Within ML-DFT-r2SCAN, the Ta₂Ni/SiGe(001) interface is found to have an interfacial energy of 0.39 J m⁻².

Within ML-DFT-r2SCAN, VP on Si(110), with segregated Y is found to have an interfacial energy of 0.81 J m⁻².

Within ML-DFT-r2SCAN, the Zr/diamond(001) interface is found to have an interfacial energy of 1.95 J m⁻².

the LaS/ZnO(101̄0) interface was studied in ML-DFT-r2SCAN, where its interfacial energy equals -1.65 J m⁻².

Within ML-DFT-r2SCAN, the NiB/Si(001) interface, with As segregation is found to have an interfacial energy of 0.66 J m⁻².

Within ML-DFT-r2SCAN, Nb3Ga2 on 3C-SiC(110) is found to have an interfacial energy of 2.46 J m⁻².

the Rh/ZnS(110) interface was studied in ML-DFT-r2SCAN, where its interfacial energy equals 1.24 J m⁻².

Within ML-DFT-r2SCAN, the WB/Si(110) interface is found to have an interfacial energy of 1.55 J m⁻².

Within ML-DFT-r2SCAN, the VP/InGaP₂(001) interface is found to have an interfacial energy of 1.32 J m⁻².

Within ML-DFT-r2SCAN, the Mo/BeTe(001) interface is found to have an interfacial energy of 1.76 J m⁻².

Within ML-DFT-r2SCAN, LaGa2 on GaAs(001) is found to have an interfacial energy of 0.08 J m⁻².

Within ML-DFT-r2SCAN, the TiSe/Si(111) interface, with Se segregation is found to have an interfacial energy of 0.56 J m⁻².

the TaAl₃/Si(001) interface, with Bi segregation was studied in ML-DFT-r2SCAN, where its interfacial energy equals 1.41 J m⁻².

the PtTe/Ge(111) interface was studied in ML-DFT-r2SCAN, where its interfacial energy equals 0.20 J m⁻².

the CoGa/AlGaSb₂(110) interface was studied in ML-DFT-r2SCAN, where its interfacial energy equals 0.77 J m⁻².

the TaPt₃/InAs(001) interface was studied in ML-DFT-r2SCAN, where its interfacial energy equals 1.02 J m⁻².

the TaSi₂/CdTe(001) interface was studied in ML-DFT-r2SCAN, where its interfacial energy equals 1.65 J m⁻².

Within ML-DFT-r2SCAN, the Ti₃Ga/AlGaAs₂(110) interface is found to have an interfacial energy of 0.40 J m⁻².

Within ML-DFT-r2SCAN, the GdSi/α-Ga₂O₃(0001) interface is found to have an interfacial energy of -4.51 J m⁻².

Within ML-DFT-r2SCAN, the TiCr₂/SiGe(001) interface is found to have an interfacial energy of 0.23 J m⁻².

Within ML-DFT-r2SCAN, the Be₂Fe/SiGe(110) interface is found to have an interfacial energy of 1.82 J m⁻².

the CoSn₂/ZnS(001) interface was studied in ML-DFT-r2SCAN, where its interfacial energy equals 0.69 J m⁻².

Within ML-DFT-r2SCAN, NiSb on InAlAs2(110) is found to have an interfacial energy of 0.83 J m⁻².

the Sr₅Si₃/GaN(0001) interface was studied in ML-DFT-r2SCAN, where its interfacial energy equals 0.96 J m⁻².